Q: What does ML-r²SCAN+rVV10 give for K5Na5Cl4O3 (space group I4/mmm, No. 139)?
A: The E(VB) − E(VB−1) is 0.00 eV.

Q: What does ML-r²SCAN+rVV10 give for Cs2SrThS4 (space group P2/m)?
A: The E(VB) − E(VB−1) is 0.05 eV.

Task: estimate the ML-r²SCAN+rVV10 result for C10H11EuO3 (space group P21/m, No. 11).
Answer: E(VB) − E(VB−1) 0.00 eV

Q: What does ML-r2SCAN meta-GGA give for Ca3Si2O7 (space group Cmc21)?
A: The E(VB) − E(VB−1) is 0.00 eV.